Machine-learning estimates, not calculations

| formula | theory | remark | interfacial work of separation [J/m²] |
|---|---|---|---|
| TaTe4 (100) [P4/mcc]/NiO (100) [Fm-3m] stack | ML-predicted r2SCAN+rVV10 | this method failed a lab check: work of separation | 0.72 |
| Mo (110) [Im-3m]/YH2 (111) [Fm-3m] stack | ML-predicted r2SCAN+rVV10 | - | 2.52 |
| GaSe (0001) [P-6m2]/AgAlS2 (110) [I-42d] stack | ML-predicted r2SCAN+rVV10 | - | 0.22 |
| CuTe (001) [Pmmn]/Ag3Sn (100) [Pmmn] stack | ML-predicted r2SCAN+rVV10 | - | 0.56 |
| V3Sb (111) [Pm-3n]/Pt (111) [Fm-3m] stack | ML-predicted r2SCAN+rVV10 | - | 5.11 |
| Im-3m Mo(100) on P-31m CdAs2O6(10-10) | ML-predicted r2SCAN+rVV10 | this method failed a lab check: work of separation | 4.36 |
| Ti2AlC (0001) [P6_3/mmc]/AlSb (111)B [F-43m] stack | ML-predicted r2SCAN+rVV10 | this method failed a lab check: work of separation | 3.28 |
| ZrSiSe (001) [P4/nmm]/Ni2Si (100) [Pnma] stack | ML-predicted r2SCAN+rVV10 | - | 1.39 |